a-Sr<sub>0.67</sub>Si<sub>0.33</sub>O<sub>x</sub> by ML-DFT (r2SCAN) (remark: a learned potential made the glass) => predicted band gap including tail states 3.78 eV
FrCaAlF<sub>6</sub> [#163] by ML-DFT (r2SCAN) => valence-band hole effective mass 15.8 m_e
HfNbGa<sub>2</sub>Sb<sub>2</sub>O<sub>10</sub> [#5], (22-1) surface by an ML model of the study of adsorption in HSE06 (starting from r2SCAN's structures) => OH adsorption energy (HSE06) -0.66 eV
Ge<sub>7</sub>PtO<sub>16</sub> [#3], (110) surface by ML-DFT (r2SCAN) => surface formation energy 1.23 J m⁻²
La31Fe2Se31 [P1] by ML-DFT (r2SCAN) => formation energy -2.09 eV atom⁻¹
VB<sub>2</sub> contact on Ga<sub>2</sub>AsP(001) by ML-r2SCAN with HSE06 band edges (remark: this method failed a lab check) => electron injection barrier 1.00 eV
Mg<sub>4</sub>CdSe<sub>5</sub> [#36] by ML-TASK => predicted E<sub>gap</sub> 4.11 eV
TaO(VO4) [P4/n], (001) surface by ML-DFT (r2SCAN) => IP 8.94 eV
Ti<sub>2</sub>GaN [#166], (10-17) surface by ML-DFT (r2SCAN) => surface formation energy 1.81 J m⁻²
Sm<sub>2</sub>O<sub>2</sub>S(01-11) on a Zn<sub>2</sub>SnO<sub>4</sub>(101) [spinel (111)] substrate by ML-r2SCAN+rVV10 with HSE06 band edges (remark: 4f levels left out) => hole barrier from Sm<sub>2</sub>O<sub>2</sub>S into Zn<sub>2</sub>SnO<sub>4</sub> 0.90 eV
PtBiAs [#24], (110) surface by ML-r2SCAN+rVV10 => surface formation energy 0.96 J m⁻²
CsKRbNaSn<sub>4</sub>As<sub>4</sub> [#156] by ML-hybrid DFT (HSE06) => predicted E<sub>gap</sub> 0.78 eV
SrCu<sub>2</sub>GeS<sub>4</sub> [#154], substitutional Sb on the Ge site (Sb<sub>Ge</sub>) by ML-r2SCAN with HSE06 band edges (remark: further charges may be stable) => acceptor ionization energy (0/−) 1.39 eV
V<sub>3</sub>Ni<sub>9</sub>PtW<sub>3</sub> [#164], (0001) surface by ML-DFT (r2SCAN) => surface formation energy 1.94 J m⁻²
C<sub>4</sub>H<sub>8</sub>O<sub>2</sub>S<sub>2</sub> [#14] by ML-r2SCAN+rVV10 => valence-band hole effective mass 4.8 m_e
CdHg<sub>3</sub>As<sub>2</sub>Se<sub>8</sub> [#121] by ML-DFT (r2SCAN) => direction-averaged phonon thermal conductivity of the isotopically pure crystal at 300 K from the Boltzmann transport equation with r2SCAN 0.35 W/(m K)